Q: What does ML-r²SCAN give for a neutral O vacancy in Ba4Ir6O19 (I23, no. 197) (O-rich)?
A: The E_f is 1.32 eV.

Q: What does ML-r2SCAN+rVV10 give for Ga3SbAs2 (Cc, no. 9)?
A: The estimated band gap is 0.77 eV.

Q: What does ML-r2SCAN+rVV10 with HSE06 band edges give for a Ba2Bi2O5 (100) [P21/c]/ZrO2 (111) [Fm-3m] junction?
A: The Ev(Ba2Bi2O5) - Ev(ZrO2) is 1.09 eV.

Task: estimate the ML-r²SCAN result for GdZrIn (P-62m, no. 189).
Answer: average linear thermal expansion coefficient at 300 K 9.9 ×10⁻⁶ K⁻¹

Q: What does ML-r2SCAN+U give for Cu2FeSc4AlO10 (P-6m2)?
A: The shear modulus is 58 GPa.

Task: estimate the ML-r²SCAN result for La3Ir2Ge3 (Cmcm, no. 63).
Answer: bulk modulus K 90 GPa

Q: What does ML-HSE give for a Mg substitutional on Cu in BaYCuSe3 (Cmcm, no. 63) (remark: further charges may be stable)?
A: The trap level Et − Ev (0/+1) is 1.74 eV.

Q: What does ML-r²SCAN give for CuAl2Cr3Se8 (R3m, no. 160) (at 300 K)?
A: The lattice thermal conductivity κl in the absence of isotopic disorder is 9.1 W m⁻¹ K⁻¹.

Q: What does an ML model of a dielectric-dependent hybrid with spin–orbit coupling give for the NaNbO3/KxAg1−xTaO3 (x = 0.5) heterojunction grown on CaZrO3(001) (remark: this method failed a lab check)?
A: The Ev(NaNbO3) - Ev(K0.5Ag0.5TaO3) is -0.06 eV.

Q: What does ML-r²SCAN give for CdSeO4 (R-3m, no. 166)?
A: The bulk modulus K is 68 GPa.

Task: estimate the ML-HSE result for a-Ge0.45Sc0.32Sr0.23O1.11N0.33 (remark: a learned potential made the glass).
Answer: estimated bandgap with tail states 3.92 eV

Task: estimate the ML-r²SCAN result for La6Ni4B4MoRu(011) (Cmmm, no. 65).
Answer: work function 2.72 eV

Q: What does ML-r²SCAN give for RbBiCu2F8 (I422, no. 97)?
A: The hole mass is 13.1 m₀.

Task: estimate the ML-r2SCAN with hybrid band edges result for amorphous Al0.7B0.3O1.5 on monolayer WSe2 (remark: a learned potential made the glass; this method failed a lab check).
Answer: conduction band offset (CBO, Al0.7B0.3O1.5 relative to WSe2) 1.69 eV

Q: What does ML-r2SCAN+rVV10 with HSE06 band edges give for a BaMg2Bi2 (0001) [P-3m1]/CuInSe2 (101) [I-42d] junction?
A: The Ev(BaMg2Bi2) - Ev(CuInSe2) is 0.92 eV.

Q: What does ML-r²SCAN give for K39Na13LiAg3 (C2/m, no. 12)?
A: The shear modulus is 3.60 GPa.

Task: estimate the ML-r2SCAN with hybrid band edges result for an amorphous Ta0.6Ge0.4O1.67N0.42/Si gate stack (remark: a learned potential made the glass; this method failed a lab check).
Answer: conduction band offset (CBO, Ta0.6Ge0.4O1.67N0.42 relative to Si) 0.58 eV

Q: What does ML-r2SCAN, quasi-harmonic to first order give for MoN (P-6m2)?
A: The direction-averaged linear expansion coefficient αL(300 K) computed with the r2SCAN functional is 7.9 ×10⁻⁶ K⁻¹.

Q: What does ML-r²SCAN give for ZnGa2SnTe4(110) (I-42m, no. 121)?
A: The γ_surf is 0.22 J m⁻².

Task: estimate the ML-r²SCAN result for Hf8C2Mo3(20-1) (C2/m, no. 12).
Answer: γ_surf 2.19 J m⁻²

Q: What does ML-r2SCAN+rVV10 give for Im-3m Mo(100) on I4/mmm Ba2ZrO4(001) (remark: this method failed a lab check)?
A: The interface separation energy is 1.28 J m⁻².

Task: estimate the ML-HSE result for Tm2S3(010) (C2/m, no. 12) (from the bulk band edges) (remark: 4f levels left out).
Answer: IP 5.84 eV

Q: What does ML-r2SCAN+rVV10 with HSE06 band edges give for the H interstitial in Mg2TeSe (Cm, no. 8) (in the growth that favours it most) (remark: further charges may be stable)?
A: The defect formation energy E^f for a mid-gap Fermi level is 1.82 eV.

Q: What does ML-r²SCAN give for a neutral O vacancy in BaOsO4 (I41md) (O-rich)?
A: The E_f is 2.47 eV.

Q: What does ML-r²SCAN give for a dilute As solute in Pd (Fm-3m)?
A: The enthalpy of dissolution of the solute from its elemental form is -0.95 eV.

Task: estimate the ML-r2SCAN with HSE06 band edges result for a Hf substitutional on La in LaSbO4 (P21/c, no. 14) (remark: further charges may be stable).
Answer: trap level Et − Ev (-1/0) 3.81 eV

Task: estimate the ML-r2SCAN+U result for Fe3ZrO6 (R3).
Answer: bulk modulus K 198 GPa

Q: What does ML-r2SCAN+rVV10 with HSE06 band edges give for Immm Nb3B4(001) on P42/mnm SnO2(110) (remark: this method failed a lab check)?
A: The n-SBH is -0.39 eV.

Task: estimate the ML-r²SCAN result for Ti4CP2N (P-3m1, no. 164).
Answer: ρ(300 K) 29.0 μΩ·cm

Task: estimate the ML-r²SCAN result for Sr3Pd7Zn2 (R-3m, no. 166).
Answer: Drude plasma frequency 3.11 eV

Task: estimate the ML-HSE result for a-Si0.51Ti0.49O2 (remark: a learned potential made the glass).
Answer: estimated bandgap with tail states 4.47 eV

Q: What does ML-r²SCAN give for a neutral O vacancy in Al4W3Re2O21 (Pc, no. 7) (O-rich)?
A: The E_f is 3.65 eV.